Estimates from a network trained on simulations for known or invented materials (not simulated directly)

When the a-ZrO2/Rh3W interface is calculated with ML-r2SCAN (remark: a learned potential made the glass; this method failed a lab check), the effective work function is 4.51 eV.
When the a-SiO2/crystalline Os3V interface is calculated with ML-r2SCAN (remark: a learned potential made the glass; this method failed a lab check), the effective work function is 4.67 eV.
We ran ML-r2SCAN on the a-HfO2/Fe3Ru interface (remark: a learned potential made the glass; this method failed a lab check) and found that its effective work function is 4.27 eV.
We ran ML-r2SCAN on the a-HfO2/largely disordered VZr interface (remark: a learned potential made the glass; this method failed a lab check) and found that its effective work function is 3.55 eV.
We ran ML-r2SCAN on the a-HfO2/Al3Hf interface (remark: a learned potential made the glass; this method failed a lab check) and found that its effective work function is 3.50 eV.
We ran ML-r2SCAN on Hf3Nb on amorphous Al2O3 with 4.5 O/nm² between them (remark: a learned potential made the glass; this method failed a lab check) and found that its effective work function is 3.66 eV.
We ran ML-r2SCAN on Cu3Sn on amorphous SiO2 (remark: a learned potential made the glass; this method failed a lab check) and found that its effective work function is 4.33 eV.
We ran ML-r2SCAN on Mo3Si on amorphous ZrO2 with 4.5 O/nm² between them (remark: a learned potential made the glass; this method failed a lab check) and found that its effective work function is 4.36 eV.
When the a-ZrO2/crystalline HfAlC2 interface is calculated with ML-r2SCAN (remark: a learned potential made the glass; this method failed a lab check), the effective work function is 3.71 eV.
When the a-HfSiO4/Sb3Al interface is calculated with ML-r2SCAN (remark: a learned potential made the glass; this method failed a lab check), the effective work function is 4.21 eV.
When the a-Al2O3/Ti3Si interface is calculated with ML-r2SCAN (remark: a learned potential made the glass; this method failed a lab check), the effective work function is 3.75 eV.
When Rh3Hf on amorphous ZrO2 is calculated with ML-r2SCAN (remark: a learned potential made the glass; this method failed a lab check), the effective work function is 4.39 eV.
We ran ML-r2SCAN on the a-ZrO2/Al3Lu interface (remark: a learned potential made the glass; this method failed a lab check) and found that its effective work function is 3.68 eV.
We ran ML-r2SCAN on the a-HfSiO4/NiZr interface (remark: a learned potential made the glass; this method failed a lab check) and found that its effective work function is 3.94 eV.
When the a-HfO2/Pb3Ti interface is calculated with ML-r2SCAN (remark: a learned potential made the glass; this method failed a lab check), the effective work function is 3.83 eV.
When the a-HfSiO4/crystalline Nb3YN4 interface is calculated with ML-r2SCAN (remark: a learned potential made the glass; this method failed a lab check), the effective work function is 3.89 eV.